# Approximate values from a learned model (not calculations)

Q: What does an ML model of the study of a defect (r2SCAN+rVV10, against HSE06's band edges, with one trapped carrier's self-interaction removed) give for substitutional vanadium on the Y site in pyrochlore Y2Pt2O7 (remark: further charges may be stable)?
A: The formation energy of the defect with the Fermi level at mid-gap, under growth conditions that favour it is 1.96 eV.

Task: estimate the ML-DFT (r2SCAN) result for AgCdZnAlTe4 (I-4).
Answer: static dielectric constant κ 10.3

Task: estimate the ML-r2SCAN+rVV10 with HSE06 band edges result for Pt(111) on M′-fergusonite-type YTaO4(010).
Answer: Schottky barrier to the conduction band 1.93 eV

Q: What does ML-r2SCAN with hybrid band edges give for Tm2O3 on top of GaN (remark: a learned potential made the glass; this method failed a lab check; 4f levels left out)?
A: The conduction-band edge of Tm2O3 above that of GaN is 1.33 eV.

Task: estimate the ML-r2SCAN+rVV10 result for Hg(10-10) [P6_3/mmc]/InP(111)B, fit 3 (remark: this method failed a lab check).
Answer: work of interfacial separation 1.01 J/m^2

Q: What does an ML model of a dielectric-dependent hybrid+SOC give for the β-Al0.25In0.25Ga1.5O3/β-(AlxGa1−x)2O3 (x = 0.375) heterojunction on β-Al1.5In0.25Ga0.25O3(001) (remark: this method failed a lab check)?
A: The conduction-band edge of β-Al0.75Ga1.25O3 above that of β-Al0.25In0.25Ga1.5O3 is 0.70 eV.

Q: What does ML-DFT (r2SCAN) give for the (011) surface plane of PtIr (Pnma)?
A: The r²SCAN adsorption energy of CO is -2.20 eV.

Q: What does ML-DFT (r2SCAN) give for MgTi2Nb4Al (C2/m)?
A: The formation energy is -0.04 eV atom⁻¹.